Machine-learning estimates, not calculations

Compound, Method, Remark, W_sep [J/m^2]
orthorhombic Mo2C(010) on cubic Laves phase YRh2(110), ML-r²SCAN+rVV10, -, 4.08
P21/m Nb2Se3(10-1) on Pa-3 PdAs2(110), ML-r²SCAN+rVV10, -, 0.63
Pnma PtSi(011) on Fm-3m Pd(111), ML-r²SCAN+rVV10, -, 3.7
cubic SrMg(111) on cubic TiRu(100), ML-r²SCAN+rVV10, -, 3.09
cubic SnF3(100) on ReO3-type UO3(110), ML-r²SCAN+rVV10, -, 0.76
orthorhombic YF3(010) on cubic SrSe(100), ML-r²SCAN+rVV10, -, 0.5
B2 TbZn(110) on hexagonal ScB2(10-11), ML-r²SCAN+rVV10, -, 2.47
P-3m1 Ba5Ta4O15(0001) on R-3m Ba3Nb2O8(0001), ML-r²SCAN+rVV10, -, 1.55
cubic YSb(100) on tetragonal Cu2HgSiTe4(001), ML-r²SCAN+rVV10, this method failed a lab check: work of separation, 1.04
tetragonal Mo5Ge3(101) on TiO2(101) (I4_1/amd), ML-r²SCAN+rVV10, this method failed a lab check: work of separation, 1.64
delafossite PtCoO2(01-12) on tetragonal Ti2N(110), ML-r²SCAN+rVV10, -, 4.45
trigonal BaMg2As2(0001) on cubic CaTe(100), ML-r²SCAN+rVV10, -, 0.49
NaCl-type PaN(100) on orthorhombic Mo2C(111), ML-r²SCAN+rVV10, -, 3.55
cubic ScPt(111) on A15 W(111), ML-r²SCAN+rVV10, -, 4.09
tetragonal CoPt(001) on hexagonal Y5Ge3(10-10), ML-r²SCAN+rVV10, -, 3.88
cubic LaPb3(110) on tetragonal Mo5Si3(110), ML-r²SCAN+rVV10, -, 2.35
P4/mmm NbRu(110) on P4/nmm InBi(001), ML-r²SCAN+rVV10, -, 2.14
hexagonal Sr(10-10) on cubic FeCo(110), ML-r²SCAN+rVV10, -, 2.28
monoclinic SrBi2O4(100) on tetragonal AgInSe2(110), ML-r²SCAN+rVV10, -, 0.45
P6/mmm SrPd5(10-10) on P4/nmm PbBrF(001), ML-r²SCAN+rVV10, this method failed a lab check: work of separation, 0.8
cubic ZrO2(111) on trigonal CaIr2P2(0001), ML-r²SCAN+rVV10, -, 1.1
P-3m1 Ag2F(01-11) on P42/mnm NiF2(110), ML-r²SCAN+rVV10, this method failed a lab check: work of separation, 1.37
hexagonal MgB2(0001) on rhombohedral TlBiTe2(0001), ML-r²SCAN+rVV10, this method failed a lab check: work of separation, 0.7
tetragonal Co2B(101) on cubic YPo(100), ML-r²SCAN+rVV10, -, 2.35